Values estimated by a neural network (not simulated directly).

- tetragonal AlTiHf2 (P4/mmm, no. 123): ML-r2SCAN meta-GGA DOS(E_F) 0.8 per eV per atom
- HgCrIrO6 (C2): ML-r2SCAN meta-GGA DOS(E_F) 0.15 per eV per atom
- La2Pd3AuZn4 (P-4m2): ML-r2SCAN meta-GGA DOS(E_F) 0.55 per eV per atom
- orthorhombic PdGa2Tl3 (Cmcm, no. 63): ML-r2SCAN meta-GGA DOS(E_F) 0.36 per eV per atom
- rhombohedral NbZr3S8 (R-3m, no. 166): ML-r2SCAN+rVV10 DOS(E_F) 0.32 per eV per atom
- BaSrCaSbO6 (F-43m): ML-r2SCAN meta-GGA DOS(E_F) 0.49 per eV per atom
- orthorhombic BiSn5Ga4 (Pmm2, no. 25): ML-r2SCAN meta-GGA DOS(E_F) 0.39 per eV per atom
- orthorhombic RhSc2Si (Amm2, no. 38): ML-r2SCAN meta-GGA DOS(E_F) 0.58 per eV per atom
- Ag5IrPt6 (Immm): ML-r2SCAN meta-GGA DOS(E_F) 0.66 per eV per atom
- tetragonal CuSc4MgSr2 (P4mm, no. 99): ML-r2SCAN meta-GGA DOS(E_F) 0.8 per eV per atom
- Au3Pt2Ag3 (P-62m): ML-r2SCAN meta-GGA DOS(E_F) 0.30 per eV per atom
- tetragonal Rh2RuTi3 (P4/mmm, no. 123): ML-r2SCAN meta-GGA DOS(E_F) 0.9 per eV per atom
- tetragonal In5AuTe4 (I4/mmm, no. 139): ML-r2SCAN+rVV10 DOS(E_F) 0.34 per eV per atom
- Hf6C5 (C2/c): ML-r2SCAN meta-GGA DOS(E_F) 0.20 per eV per atom
- orthorhombic Pd5Cs2Sb4 (Fmmm, no. 69): ML-r2SCAN+rVV10 DOS(E_F) 0.38 per eV per atom
- tetragonal In2RuTi2 (P4/mbm, no. 127): ML-r2SCAN meta-GGA DOS(E_F) 0.34 per eV per atom
- WRe (Fd-3m): ML-r2SCAN meta-GGA DOS(E_F) 0.8 per eV per atom
- tetragonal Ni4Co26In4ZnHf2Ba (P-4m2, no. 115): ML-r2SCAN meta-GGA DOS(E_F) 0.8 per eV per atom
- orthorhombic Sn4Ni2CuFe24 (Pmmn, no. 59): ML-r2SCAN meta-GGA DOS(E_F) 0.60 per eV per atom
- orthorhombic AgIn2ZnAl2 (Pnma, no. 62): ML-r2SCAN meta-GGA DOS(E_F) 0.33 per eV per atom
- Er2Al3V6Os13 (P4/mmm): ML-r2SCAN meta-GGA DOS(E_F) 0.39 per eV per atom
- orthorhombic Sn8MnY4 (Pmm2, no. 25): ML-r2SCAN meta-GGA DOS(E_F) 0.38 per eV per atom
- rhombohedral Ru3Ti2Ge2 (R3m, no. 160): ML-r2SCAN meta-GGA DOS(E_F) 0.40 per eV per atom
- rhombohedral Ir3Y8AsTe4 (R-3m, no. 166): ML-r2SCAN+rVV10 DOS(E_F) 0.61 per eV per atom
- orthorhombic Pt8Sc2Sb (Amm2, no. 38): ML-r2SCAN meta-GGA DOS(E_F) 0.43 per eV per atom
- HfZrCr2As2 (R3m): ML-r2SCAN meta-GGA DOS(E_F) 0.46 per eV per atom
- Co5Al6 (Immm): ML-r2SCAN meta-GGA DOS(E_F) 0.28 per eV per atom
- La3VFe6Mo4Rh8 (I4/mmm): ML-r2SCAN meta-GGA DOS(E_F) 0.8 per eV per atom
- rhombohedral B3Ni8Al (R3m, no. 160): ML-r2SCAN meta-GGA DOS(E_F) 0.57 per eV per atom
- triclinic Pt2Y13 (P-1, no. 2): ML-r2SCAN meta-GGA DOS(E_F) 1.0 per eV per atom
- monoclinic V6Te13 (Cm, no. 8): ML-r2SCAN+U DOS(E_F) 0.35 per eV per atom
- tetragonal PdIrBaGe2 (I-4m2, no. 119): ML-r2SCAN meta-GGA DOS(E_F) 0.52 per eV per atom